Machine-learning estimates, not calculations

wurtzite GaN, complex of a P atom occupying a N site and Se at a N site by surrogate HSE06 → binding energy at E_F = mid-gap -0.02 eV
GeO2, 0 state of C_O + V_O complex, rutile by ML-r2SCAN → energy barrier for diffusion (excluding formation) 2.89 eV
corundum (Al2O3), La_Al-Li_i complex by estimated HSE06 → binding energy (positive if they attract) (La_Al(+2) + Li_i(+1) → La_Al–Li_i(+3)) -0.27 eV
monoclinic ZrO2, V_O-F_i complex by surrogate HSE06 → binding energy (attraction positive) for v_O(0) + F_i(-1) → v_O–F_i(-1) 0.75 eV